Surrogate-model predictions

{"formula": "zinc-blende ZnSe", "sg": "F-43m", "case": "Ga substituting for Se next to Sc at a site normally held by Zn", "xc": "ML-estimated HSE06", "pair binding energy for a Fermi level at the valence band's top [eV]": -0.53}
{"formula": "anatase TiO2", "case": "interstitial Cr atoms with charge +2", "xc": "ML-estimated r2SCAN", "migration barrier [eV]": 1.03}
{"formula": "monoclinic HfO2", "sg": "P21/c", "case": "Na atom occupying a Hf site paired with Zr on the Hf site", "xc": "ML-HSE06", "remark": "shallow levels aren't counted", "ε(0/-1) − E_V [eV]": 0.85}
{"formula": "alpha-Al2O3", "case": "V_Al vacancy paired with a nickel interstitial", "xc": "ML-HSE06", "energy gain upon v_Al(0) + Ni_i(+2) → v_Al–Ni_i(+2) [eV]": 3.61}
{"formula": "2H-MoS2", "case": "O_S-Si_S pair", "xc": "ML-predicted HSE06", "complex binding energy for total charge -2 [eV]": 0.04}
{"formula": "quartz-type GeO2", "case": "complex of a N atom occupying an O site and Ti substituting for Ge", "xc": "ML-predicted HSE06", "binding energy (positive if they attract) (N_O(+2) + Ti_Ge(0) → N_O–Ti_Ge(+2)) [eV]": 0.36}
{"formula": "hafnon (HfSiO4)", "case": "Cd_Si-Mo_Hf complex", "xc": "ML-predicted HSE06", "remark": "shallow levels aren't counted", "-3/-4 ionization level above the VBM [eV]": 7.07}
{"formula": "SiC", "sg": "P63mc", "case": "Sr substituting C and migrating via a C vacancy, q = -4, 4H", "xc": "estimated r2SCAN", "migration barrier [eV]": 4.26}